# Learned estimates of DFT results for materials that may not exist (not simulated directly)

Within ML-DFT (r2SCAN), PrBe2Zn4In3O12 (P4mm) is found to have a distance to the next conduction band of 1.6 eV.
Within ML-DFT (r2SCAN), CeV2B6C3 (R-3m, #166) is found to have a magnetisation of 0.01 T.
HfTiNbRh (Amm2, #38) was studied in ML-DFT (r2SCAN), where its interband ε2 (1.25 eV) equals 43.
Within ML-DFT (r2SCAN), Pb2SO5 (C2/c, #15) (T = 300 K) is found to have a four phonon percent of heat carrying phonons scattering of 27.
Y2SiO5(11-1) (C2/c) with a NbN(100) (Fm-3m) overlayer was studied in ML-r2SCAN+rVV10 with HSE06 band edges (remark: this method failed a lab check), where its hole barrier equals 4.8 eV.
CaRuSbO6 (P42nm, #102) was studied in ML-DFT (r2SCAN), where its estimated band gap with spin-orbit coupling equals 0.8 eV.
Within ML-DFT (r2SCAN), MgZr2MnZn3Pd2 (P2/c, #13) is found to have a permittivity at 633 nm (ε2) of 21.
Sc2Ag5SbAs4O18 (C2, #5) (T = 300 K) was studied in ML-DFT (r2SCAN), where its lattice thermal diffusivity equals 0.4 mm²/s.